A fitted model's guesses for materials that may not exist:

amorphous Sb39As15S37Se9 by ML-r2SCAN+rVV10 (remark: a learned potential made the glass) => E_form -0.1 eV/atom
non-crystalline Lu–Se–S (33 at.% Lu, 12 at.% Se and 55 at.% S) by ML-r2SCAN+rVV10 (remark: a learned potential made the glass) => E_form -1.8 eV/atom
non-crystalline SiBC (atomic ratio Si:B:C = 21:38:41, 2.628 g/cm3) by ML-r2SCAN+rVV10 (remark: a learned potential made the glass) => E_form 0.2 eV/atom
non-crystalline zinc silicon hafnium oxide (Si/(Zn+Si+Hf) = 0.21, Hf/(Zn+Si+Hf) = 0.18) by ML-r2SCAN+rVV10 (remark: a learned potential made the glass) => E_form -2.4 eV/atom
non-crystalline GaCaTaON (29.2 at.% Ga, 8.1 at.% Ca, 7.6 at.% Ta, 23.1 at.% O and 31.9 at.% N) by ML-r2SCAN+rVV10 (remark: a learned potential made the glass) => E_form -1.5 eV/atom
non-crystalline tantalum titanium hafnium oxide (Ti/(Ta+Ti+Hf) = 0.43, Hf/(Ta+Ti+Hf) = 0.08) by ML-r2SCAN+rVV10 (remark: a learned potential made the glass) => E_form -3.2 eV/atom
non-crystalline W–Si–Se (5 at.% W, 28 at.% Si and 67 at.% Se) by ML-r2SCAN+rVV10 (remark: a learned potential made the glass) => E_form -0.4 eV/atom
non-crystalline tin bismuth germanium oxide (Bi/(Sn+Bi+Ge) = 0.23, Ge/(Sn+Bi+Ge) = 0.13) by ML-r2SCAN+rVV10 (remark: a learned potential made the glass) => E_form -1.7 eV/atom
amorphous C46Si25Al18N11 at 2.681 g/cm³ by ML-r2SCAN+rVV10 (remark: a learned potential made the glass) => E_form 0.0 eV/atom
non-crystalline Nb–Sb (54 at.% Nb and 46 at.% Sb) by ML-r2SCAN+rVV10 (remark: a learned potential made the glass) => E_form -0.1 eV/atom
amorphous Co57B26Sc17 by ML-r2SCAN (remark: a learned potential made the glass) => E_form -0.2 eV/atom
amorphous Ge23Ga24Te53 by ML-r2SCAN+rVV10 (remark: a learned potential made the glass) => E_form -0.1 eV/atom
non-crystalline aluminum lanthanum barium silicon oxide (La/(Al+La+Ba+Si) = 0.25, Ba/(Al+La+Ba+Si) = 0.13, Si/(Al+La+Ba+Si) = 0.09) by ML-r2SCAN+rVV10 (remark: a learned potential made the glass) => E_form -3.4 eV/atom
amorphous Al74Bi26 oxide by ML-r2SCAN+rVV10 (remark: a learned potential made the glass) => E_form -2.7 eV/atom
a-Zr–B (63 at.% Zr and 37 at.% B) by ML-r2SCAN (remark: a learned potential made the glass) => E_form -0.3 eV/atom
amorphous Sb31Ge5Te64 by ML-r2SCAN+rVV10 (remark: a learned potential made the glass) => E_form 0.0 eV/atom
non-crystalline yttrium hafnium zirconium oxide (Hf/(Y+Hf+Zr) = 0.27, Zr/(Y+Hf+Zr) = 0.23) by ML-r2SCAN+rVV10 (remark: a learned potential made the glass) => E_form -3.8 eV/atom
amorphous As33Sb30S37 by ML-r2SCAN+rVV10 (remark: a learned potential made the glass) => E_form 0.0 eV/atom
amorphous P50Ba39Al11 oxynitride with 14% N by ML-r2SCAN+rVV10 (remark: a learned potential made the glass) => E_form -2.7 eV/atom
non-crystalline calcium yttrium oxide (Y/(Ca+Y) = 0.14) by ML-r2SCAN+rVV10 (remark: a learned potential made the glass) => E_form -3.1 eV/atom
amorphous Ge47As34Se19 by ML-r2SCAN+rVV10 (remark: a learned potential made the glass) => E_form 0.0 eV/atom
non-crystalline HfBaON (25.4 at.% Hf, 16.2 at.% Ba, 41.5 at.% O and 16.9 at.% N) by ML-r2SCAN+rVV10 (remark: a learned potential made the glass) => E_form -2.9 eV/atom
amorphous Sn50In27Sc23 oxide by ML-r2SCAN+rVV10 (remark: a learned potential made the glass) => E_form -2.2 eV/atom
amorphous Si64P36 oxynitride with 19% N by ML-r2SCAN+rVV10 (remark: a learned potential made the glass) => E_form -2.4 eV/atom
non-crystalline Sn–As–S (11 at.% Sn, 48 at.% As and 41 at.% S) by ML-r2SCAN+rVV10 (remark: a learned potential made the glass) => E_form -0.1 eV/atom
a-Fe–Al–Si (64 at.% Fe, 28 at.% Al and 8 at.% Si) by ML-r2SCAN (remark: a learned potential made the glass) => E_form -0.1 eV/atom
non-crystalline magnesium hafnium aluminum oxide (Hf/(Mg+Hf+Al) = 0.26, Al/(Mg+Hf+Al) = 0.16) by ML-r2SCAN+rVV10 (remark: a learned potential made the glass) => E_form -3.2 eV/atom
non-crystalline W–Ge–Sb–S (5 at.% W, 46 at.% Ge, 12 at.% Sb and 37 at.% S) by ML-r2SCAN+rVV10 (remark: a learned potential made the glass) => E_form -0.1 eV/atom
amorphous Sb44P11As13La32 by ML-r2SCAN+rVV10 (remark: a learned potential made the glass) => E_form -0.7 eV/atom
amorphous Al67Si20Hf13 oxynitride with 6% N by ML-r2SCAN+rVV10 (remark: a learned potential made the glass) => E_form -3.1 eV/atom
non-crystalline Cu–N (81 at.% Cu and 19 at.% N) by ML-r2SCAN (remark: a learned potential made the glass) => E_form 0.3 eV/atom
non-crystalline B–C–N (8 at.% B, 88 at.% C and 4 at.% N, 3.057 g/cm3) by ML-r2SCAN+rVV10 (remark: a learned potential made the glass) => E_form 0.5 eV/atom